## Ca4PrO(BO3)3 (space group Cm, No. 8)
ML-r2SCAN and HSE06 results
highest longitudinal piezoelectric coefficient g: 87 mV m/N

## Na2CdGeS4 (space group Pmn21, No. 31)
ML-r2SCAN results
highest longitudinal piezoelectric coefficient g: 197 mV m/N

## Pr3YO6 (space group Cmc21, No. 36)
ML-r2SCAN results
highest longitudinal piezoelectric coefficient g: 26 mV m/N

## Ag2CdCS4 (space group I-42m, No. 121)
ML-r2SCAN results
highest longitudinal piezoelectric coefficient g: 94 mV m/N

## Cd3ZnS4 (space group I-42m, No. 121)
ML-r2SCAN+rVV10 and r2SCAN results
highest longitudinal piezoelectric coefficient g: 72 mV m/N

## Ag2MgHfS4 (space group I-4, No. 82)
ML-r2SCAN results
highest longitudinal piezoelectric coefficient g: 111 mV m/N

## BaSrMgBi2 (space group Cmc21, No. 36)
ML-r2SCAN+rVV10 and r2SCAN results
highest longitudinal piezoelectric coefficient g: 171 mV m/N

## ZnMnTeO6 (space group P312, No. 149)
ML-r2SCAN+U and HSE06 results
highest longitudinal piezoelectric coefficient g: 13 mV m/N

## ZnInAlSeS3 (space group P1, No. 1)
ML-r2SCAN results
highest longitudinal piezoelectric coefficient g: 57 mV m/N

## MgY2Se4 (space group I-4)
ML-r2SCAN+rVV10 and r2SCAN results
highest longitudinal piezoelectric coefficient g: 55 mV m/N

## Cs3Nb3O6(BO3)2 (space group P31m, No. 157)
ML-r2SCAN results
highest longitudinal piezoelectric coefficient g: 138 mV m/N

## Mg3Se2S (space group Cc, No. 9)
ML-r2SCAN+rVV10 and r2SCAN results
highest longitudinal piezoelectric coefficient g: 101 mV m/N